# Properties predicted by machine learning for possibly hypothetical materials (not simulated directly)

[ML-r2SCAN and r2SCAN+rVV10] ordered Hg0.5Zn0.5As2 (space group P41, No. 76): optical dielectric constant = 13.5
[ML-HSE06+SOC] AlP0.125Sb0.875/Ga0.875Al0.125P heterojunction (substrate: GaAs(110)) (remark: this method failed a lab check): conduction-band offset (Al0.125Ga0.875P minus AlSb0.875P0.125) = 0.43 eV
[ML-HSE06] Y2O2(SeO4) (space group I41/acd): estimated electronic band gap = 4.78 eV
[ML-r2SCAN with HSE06 band edges] copper gallium aluminum selenide Cu3GaAl2Se6 (space group C2, No. 5), point defect F_Se, at the defect's most favorable μ limit (remark: further charges may be stable): formation energy with the Fermi level at midgap = 2.15 eV